Rough figures, taken from calculations and perturbed at random

According to approximate HSE06, S on O's site next to W on Hf's site in monoclinic HfO2 (remark: S_O–W_Hf(+6) may not be converged; the host may rearrange around S_O–W_Hf(+6); a level of S_O–W_Hf may be missing) has a location of ε(+6/+4) above the valence band edge of 0.69 eV.

At the approximate HSE06 level, a single N atom replacing O and F on the O sublattice on neighbouring sites in α-Al2O3 shows a 0/-2 level relative to the VBM of 8.33 eV.

According to approximate HSE06, Mg on Si's site next to N on O's site in α-quartz SiO2 (remark: Mg_Si–N_O can rearrange into a lower defect) has an energy of the -1/-2 transition above the valence band top of 4.9 eV.